Estimated by a model fitted to DFT

crystal & space group & case & method & remark & result \\
\hline
ferroelectric orthorhombic HfO₂ & - & (Br_{O}–Ti_{Hf}) defect complex & estimated HSE & shallow levels aren't counted & trap level E_t − E_v (+4/+3) 0.27 eV \\
wurtzite GaN & P63mc & Al on Ga's site next to interstitial Mn & ML-HSE & shallow levels aren't counted & trap level E_t − E_v (+1/0) 2.32 eV \\
alpha-Al₂O₃ & - & (K_{Al}–Li_{Al}) defect complex & estimated HSE & shallow levels aren't counted & trap level E_t − E_v (-3/-4) 3.35 eV \\
m-ZrO₂ & - & (As_{O}–Sc_{Zr}) defect complex & ML-predicted HSE & shallow levels aren't counted & trap level E_t − E_v (0/-2) 2.78 eV \\
cubic diamond (C) & - & (F_{C}–V_{C}) defect complex & ML-predicted HSE & shallow levels aren't counted & trap level E_t − E_v (+2/+1) 0.75 eV \\
diamond cubic Si & Fd-3m & interstitial C next to interstitial Fe & ML-estimated HSE & shallow levels aren't counted & trap level E_t − E_v (+1/0) 0.33 eV \\
wurtzite AlN & P63mc & Si on Al's site next to interstitial Ni & surrogate HSE & shallow levels aren't counted & trap level E_t − E_v (+3/+2) 0.44 eV \\